These calculated values have been blurred a little, so none is exact

Formula	Symmetry	Case	Theory	Remark	Result
La2O3	P-3m1	interstitial germanium diffusion, hexagonal, charge +4	approximate r2SCAN	The lowest form's or the saddle's largest moves, in the smaller cell and then in HSE06, add up to over 0.8 Å, so HSE06's value is less sure	hopping barrier for long-range diffusion (within the (0 0 1) plane) 1.71 eV
YOF	R-3m	Si interstitial, q = 0, rhombohedral	approximate r2SCAN	In r2SCAN a form with the displaced host atom further from the guest, or the host further rearranged, lies up to 0.4 eV below the lowest compact form; In r2SCAN the search met a form with two or more host atoms on other elements' sites, 1.7 eV under the path's top	kinetic barrier to long-range diffusion (within the (0 0 1) plane) 1.18 eV
silicon	-	O in interstitial configuration [0]	approximate r2SCAN	At the highest saddle the closed shell isn't the lowest electronic state	kinetic barrier to long-range diffusion (in all three dimensions) 2.75 eV
monoclinic ZrO2	-	+2 state of the S_O-V_O pair	approximate r2SCAN	-	migration barrier (within the (1 0 0) plane) 2.66 eV
Ge	Fd-3m	Ni interstitial with charge 0, diamond-cubic	approximate HSE06	-	diffusion barrier (in all three dimensions) 0.05 eV
bixbyite Y2O3	-	interstitially diffusing Pt, q = +2	approximate r2SCAN	-	migration barrier (in all three dimensions) 1.33 eV
Al2O3	C2/m	+4 state of diffusing Ge interstitials, θ-phase	approximate r2SCAN	In r2SCAN a form with the displaced host atom further from the guest, or the host further rearranged, lies up to 0.2 eV below the lowest compact form	rate-limiting migration barrier (along [0 1 0]) 1.91 eV
CdTe	F-43m	Zr(i) carrying total charge +4, zinc-blende	approximate HSE06	-	migration barrier (in all three dimensions) 1.97 eV
ZnS	F-43m	Na migration by the vacancy mechanism, zinc-blende, on Zn's site, paired with a vacancy of Zn, charge -3	approximate r2SCAN	The guest and the vacancy have formal charges of one sign, so they may repel, and be kept together only by the definition; In r2SCAN a form with the empty site further from the guest, or the host further rearranged, lies up to 0.3 eV below the lowest compact form; The r2SCAN search in 216 sites also met a path whose top is at only about 0.9 eV	diffusion barrier (in all three dimensions) 1.22 eV
garnet Y3Al5O12	-	Au_int in the -1 charge state	approximate r2SCAN	r2SCAN's barrier changed by +0.37 eV from the smaller supercell to the larger, so it may not be converged in the cell's size; In r2SCAN a form with the displaced host atom further from the guest, or the host further rearranged, lies up to 0.9 eV below the lowest compact form	migration barrier (in all three dimensions) 1.09 eV
BN	-	0 state of interstitially diffusing Fe, zinc-blende, unpaired electrons: 2	approximate r2SCAN	-	rate-limiting migration barrier (in all three dimensions) 1.2 eV
SrTiO3	I4/mcm	vanadium migration by the interstitial mechanism, tetragonal, charge +5	approximate HSE06 hybrid DFT	-	energy barrier for three-dimensional migration 2.19 eV
wurtzite BeO	-	Zr(i)(+2)	approximate HSE06	If the spin changes on the way, to 2 unpaired electrons, the barrier in r2SCAN could be as low as 1.98 eV	migration enthalpy (within the (0 0 1) plane) 1.94 eV
ZrSiO4	I41/amd	Cl(O) diffusing via V(O), q = +1, zircon-type	approximate r2SCAN	At the highest saddle the closed shell isn't the lowest electronic state	activation energy for migration (in all three dimensions) 4.32 eV
GaP	-	Ta_i(+2), zinc-blende, unpaired electrons: 3	approximate r2SCAN	If the spin changes on the way, to 1 unpaired electrons, the barrier in r2SCAN could be as low as 1.89 eV; If the spin changes on the way, to 1 unpaired electrons, the barrier in HSE06 could be as low as 2.06 eV	migration barrier (in all three dimensions) 2.02 eV
rutile GeO2	-	-5 state of Sc(Ge) diffusing via V(Ge)	approximate HSE06	The guest and the vacancy have formal charges of one sign, so they may repel, and be kept together only by the definition	activation energy for migration (along [0 0 1]) 2.69 eV
InGaAs2	-	Zn in interstitial configuration [+2], ordered zinc-blende	approximate r2SCAN	-	kinetic barrier to long-range diffusion (within the (0 0 1) plane) 0.38 eV
SiGe, ordered as zinc blende (the real alloy is random)	-	O atom at an interstitial site in charge state 0	approximate HSE06	The final single points moved r2SCAN's barrier by -0.16 eV, so it depends on the k-points, or on which electronic state a run finds	activation energy for migration (in all three dimensions) 2.12 eV
monoclinic HfO2	-	Sn_i(0)	approximate HSE06	-	migration barrier (along [1 0 1]) 2.23 eV
ZnO	P63mc	migration of interstitial hydrogen, wurtzite, charge +1	approximate HSE06	-	migration energy (in all three dimensions) 1.07 eV
NiSi	Pnma	Pt substituting Ni and migrating via a Ni vacancy, orthorhombic	approximate r2SCAN	-	migration energy (along [0 1 0]) 2.71 eV
ZnSe	-	Pd(i), q = 0, zinc-blende	approximate r2SCAN	The lowest form's or the saddle's largest moves, in the smaller cell and then in HSE06, add up to over 0.8 Å, so HSE06's value is less sure	activation energy for migration (in all three dimensions) 0.21 eV
InP	F-43m	N migration by the interstitial mechanism, zinc-blende, charge 0, unpaired electrons: 1	approximate r2SCAN	In r2SCAN, at the highest saddle, a mostly filled level lies 0.20 eV above the host's conduction edge, so with that method's gap the defect may not hold this charge there	migration barrier (in all three dimensions) 1.57 eV
SiC	P63mc	interstitial Cu atoms in the +1 charge state, 4H	approximate HSE06	-	migration energy (in all three dimensions) 1.65 eV
wurtzite AlN	-	Be on Al moving with a neighbouring V_Al carrying total charge -4	approximate HSE06	The guest and the vacancy have formal charges of one sign, so they may repel, and be kept together only by the definition	hopping barrier for long-range diffusion (within the (0 0 1) plane) 2.08 eV
YF3	Pnma	Hf migration by the interstitial mechanism, orthorhombic, charge +2	approximate r2SCAN	At the highest saddle the closed shell isn't the lowest electronic state	kinetic barrier to long-range diffusion (along [0 1 0]) 1.67 eV
zinc-blende GaAs	-	S_As–V_As complex with charge +2	approximate r2SCAN	The guest and the vacancy have formal charges of one sign, so they may repel, and be kept together only by the definition	migration enthalpy (in all three dimensions) 2.38 eV
Rh	-	Al_Rh with a neighbouring V_Rh, fcc	approximate r2SCAN	-	long-range migration barrier (in all three dimensions) 1.75 eV
AlAs	F-43m	migration of interstitial Be, zinc-blende, charge +2	approximate HSE06	-	hopping barrier for long-range diffusion (in all three dimensions) 1.55 eV
HfSiO4	-	Ru in interstitial configuration [+2], zircon-type	approximate r2SCAN	At the highest saddle the closed shell isn't the lowest electronic state; If the spin changes on the way, to 2 unpaired electrons, the barrier in r2SCAN could be as low as 1.84 eV; If the spin changes on the way, to 2 unpaired electrons, the barrier in HSE06 could be as low as 1.96 eV	long-range migration barrier (along [0 0 1]) 2.61 eV
InGaZnO4	P2/m	H interstitial carrying total charge +1, ordered crystalline	approximate r2SCAN	-	energy barrier for diffusion (excluding formation) (along [0 1 0]) 0.55 eV
cuprite Cu2O	-	-1 state of P atom at an interstitial site	approximate r2SCAN	1 of the search's elastic bands or relaxations gave no result, which could hide a lower path; In r2SCAN the search met a form with two or more host atoms on other elements' sites, 1.6 eV under the path's top; The lowest form's or the saddle's largest moves, in the smaller cell and then in HSE06, add up to over 0.8 Å, so HSE06's value is less sure	migration barrier (in all three dimensions) 2.44 eV